Estimated by a model fitted to DFT

| formula | method | remark | ideal work of separation [J m-2] |
|---|---|---|---|
| α-SnWO$_4$ (010) covered by layered LiNbO$_2$ (0001) | estimated r²SCAN+rVV10 | - | 1.23 |
| perovskite LaLuO$_3$ (100) covered by cubic CoAl$_2$O$_4$ (110) | estimated r²SCAN+rVV10 | - | 2.92 |
| tetragonal Mn$_2$Au (001) covered by monoclinic Ir$_4$Si$_5$ (001) | estimated r²SCAN+rVV10 | - | 3.54 |
| CsCl-type SmRh (110) covered by CsCl-type NdZn (110) | estimated r²SCAN+rVV10 | - | 2.31 |
| I41md TaP(103) on I-42m Cu2ZnGeS4(110) | estimated r²SCAN+rVV10 | this method failed a lab check: work of separation | 0.93 |
| orthorhombic KAuO$_2$ (001) covered by antifluorite Rh$_2$P (111) | estimated r²SCAN+rVV10 | this method failed a lab check: work of separation | 0.43 |
| P63/mmc Re(0001) on Fm-3m NaCl(100) | estimated r²SCAN+rVV10 | this method failed a lab check: work of separation | 0.37 |
| cubic ZnS (110) covered by orthorhombic V$_3$B$_4$ (001) | estimated r²SCAN+rVV10 | this method failed a lab check: work of separation | 1.85 |